A fitted model's guesses for possibly hypothetical materials

## amorphous WO$_3$-In$_2$O$_3$-Ga$_2$O$_3$ (23.5 mol% In$_2$O$_3$ and 10.7 mol% Ga$_2$O$_3$, balance WO$_3$)
ML-r2SCAN+rVV10 results
remark: a learned potential made the glass
formation energy E$_f$: -2.10 eV atom⁻¹